Neural-network predictions for real and hypothetical materials.

| compound | symmetry | theory | interband ε2 (1 eV) |
|---|---|---|---|
| BaAl2Cu2GeRu | No. 26 | ML-r2SCAN | 27.6 |
| Zr4Ga intermetallic | No. 74 | ML-r2SCAN | 48.4 |
| Be5Ga35B4C28 | No. 164 | ML-r2SCAN | 1.70 |
| GaRh3 intermetallic | No. 44 | ML-r2SCAN | 61 |
| Y4In3FeRu2 | Immm | ML-r2SCAN | 34.9 |
| Sc6YZn5 | Cmmm | ML-r2SCAN | 18.7 |
| Ba6BiN | C2/m | ML-r²SCAN+rVV10 | 11.3 |
| strontium nickel phosphide SrNi2P2 | No. 70 | ML-r2SCAN | 25.7 |
| La4Ru2Cu intermetallic | No. 12 | ML-r2SCAN | 34.7 |
| ScNi2Ge3 | I4/mmm | ML-r2SCAN | 28.6 |
| Li3Tl intermetallic | No. 225 | ML-r2SCAN | 13.5 |
| Ti6InCu3Ag2Rh5 | Pm | ML-r2SCAN | 35.5 |
| lanthanum tin bismuth telluride La6Sn2BiTe3 | No. 12 | ML-r²SCAN+rVV10 | 6.8 |
| hafnium niobium arsenide Hf2Nb3As | No. 69 | ML-r2SCAN | 47.0 |
| Sr3Cr4Bi2 intermetallic | No. 12 | ML-r²SCAN+rVV10 | 13.4 |
| Mg6In5Sb | Cmmm | ML-r2SCAN | 35.0 |
| La2LuMg3Zn2Co2Ru2 | No. 123 | ML-r2SCAN | 34.3 |
| NbCoCuSn | I-4m2 | ML-r2SCAN | 30.0 |
| barium nickel boride BaNiB | No. 64 | ML-r2SCAN | 18.8 |
| Zr6PdCa2 | P-62m | ML-r2SCAN | 40.8 |
| GdTl3 intermetallic | No. 221 | ML-r2SCAN | 45.8 |
| yttrium carbide YC | No. 12 | ML-r²SCAN+rVV10 | 18.3 |
| strontium iridium arsenide SrIr2As2 | No. 129 | ML-r2SCAN | 30.1 |
| Ti3Zn3GaPd4W | No. 123 | ML-r2SCAN | 40.6 |